Properties predicted by machine learning for possibly hypothetical materials (not calculations)

ML-HSE06 hybrid DFT run on Ta₀.₆₂Al₀.₃₈Ox glass (remark: a learned potential made the glass) finished: predicted E_gap (incl. tail states) = 4.8 eV
ML-r2SCAN meta-GGA run on silicon tantalum oxynitride glass (Si₀.₆₄Ta₀.₃₆O₁.₉₅₉N₀.₁₄₇) (remark: a learned potential made the glass) finished: predicted E_gap (incl. tail states) = 3.2 eV
ML-r2SCAN meta-GGA run on silicon aluminum oxynitride glass (Si₀.₅₃Al₀.₄₇O₁.₁₁₅N₀.₄₃₄) (remark: a learned potential made the glass) finished: predicted E_gap (incl. tail states) = 3.6 eV
ML-HSE06 hybrid DFT run on YLaOx glass (Y:La = 61:39) (remark: a learned potential made the glass) finished: predicted E_gap (incl. tail states) = 4.7 eV
ML-r2SCAN meta-GGA run on amorphous Y33La23Si22Ta22 oxide (remark: a learned potential made the glass) finished: predicted E_gap (incl. tail states) = 4.2 eV
ML-HSE06 hybrid DFT run on La₀.₄₆Y₀.₃₄Si₀.₁₂Ta₀.₀₈Ox glass (remark: a learned potential made the glass) finished: predicted E_gap (incl. tail states) = 5.1 eV
ML-r2SCAN meta-GGA run on silicon yttrium aluminum oxynitride glass (Si₀.₆₄Y₀.₂Al₀.₁₆O₀.₉₁N₀.₆₀₇) (remark: a learned potential made the glass) finished: predicted E_gap (incl. tail states) = 3.5 eV
ML-HSE06 hybrid DFT run on amorphous As17Te46Se37 (remark: a learned potential made the glass) finished: predicted E_gap (excl. tail states) = 1.5 eV
ML-HSE06 hybrid DFT run on amorphous Ge26S74 (remark: a learned potential made the glass) finished: predicted E_gap (excl. tail states) = 3.2 eV
ML-HSE06 hybrid DFT run on Ti₀.₄₃La₀.₂₄Mg₀.₁₇Si₀.₁₆Ox glass (remark: a learned potential made the glass) finished: predicted E_gap (incl. tail states) = 4.6 eV
ML-HSE06 hybrid DFT run on silicon strontium oxynitride glass (Si₀.₉₆Sr₀.₀₄O₁.₀₆₃N₀.₅₉₈) (remark: a learned potential made the glass) finished: predicted E_gap (incl. tail states) = 4.5 eV
ML-HSE06 hybrid DFT run on Se₀.₄Ge₀.₃₁S₀.₂₉ glass (remark: a learned potential made the glass) finished: predicted E_gap (excl. tail states) = 2.5 eV